Crystal & Method & Remark & Estimated energy gap including band tails [eV] \\
\hline
non-crystalline Si-Y-Sr-O-N (cation ratio Si:Y:Sr = 76:13:11, N/(N+O) = 0.38) & ML-r²SCAN & a learned potential made the glass & 3.50 \\